Estimated by a model fitted to DFT

According to ML-predicted r²SCAN+rVV10, a film of TiRu(111) on Cu(100) has a work of separation (WoS) of 3.6 J/m².

At the ML-predicted r²SCAN+rVV10 level, P213 PtAl(100) on Cmcm Hf3AlN(021) shows a work of separation (WoS) of 3.54 J/m².

According to ML-predicted r²SCAN+rVV10, Pmn21 Cu2ZnSiS4(010) on P63mc ZnS(10-10) [4H polytype] has a work of separation (WoS) of 0.53 J/m².

According to ML-predicted r²SCAN+rVV10, a film of Ca(111) on Ti2AlN(10-10) has a work of separation (WoS) of 1.31 J/m².

According to ML-predicted r²SCAN+rVV10, a film of PdTe2(0001) on Nb3Au(100) has a work of separation (WoS) of 2.77 J/m².

According to ML-predicted r²SCAN+rVV10, a film of XeF2(101) on CaSe(100) has a work of separation (WoS) of 0.64 J/m².

According to ML-predicted r²SCAN+rVV10, a film of Zn(0001) on Se(10-10) (remark: this method failed a lab check: work of separation) has a work of separation (WoS) of 0.55 J/m².

At the ML-predicted r²SCAN+rVV10 level, a film of LaNi2(100) on Bi2Te2S(0001) (remark: this method failed a lab check: work of separation) shows a work of separation (WoS) of 1.69 J/m².